Neural-network predictions for known or invented materials (not first-principles results).

TiCuTa (Pnma), (100)-oriented surface by ML-DFT-r2SCAN => surface energy per unit area 2.4 J/m²
La₁₂Mn₂Ga₃Ni (P3̄m1) by ML-DFT-r2SCAN => B0 36 GPa
Tl2Ra2CaCu2O8 (I4/mmm) by ML-DFT-HSE06 => predicted energy band gap 1.1 eV
BaInGaF₆ (P3m1), Fe replacing Ga (FeGa) by ML-r²SCAN with HSE06 band edges (remark: further charges may be stable) => trap level Et − Ev (+1/0) 1.1 eV
CuNi₇In₂ (I4/mmm) by ML-DFT-PBEsol => electrical resistivity at 300 K 10 micro-ohm cm
SrMoO₂N (P4/mmm), (100)-oriented surface by ML-BEEF-vdW, on RPBE's structures => ΔE_OH* (BEEF-vdW) -1.4 eV
P4/mmm K2PtCl4(100) on P-4m2 AlInP2(100) [zincblende (110)] by ML-r²SCAN+rVV10 with HSE06 band edges => hole barrier from K₂PtCl₄ into AlInP₂ -0.5 eV
D0a Cu₃Al(021) grown on hexagonal Ta₃AlC₂(0001) by ML-r²SCAN+rVV10 (remark: this method failed a lab check) => separation work 4.2 J/m²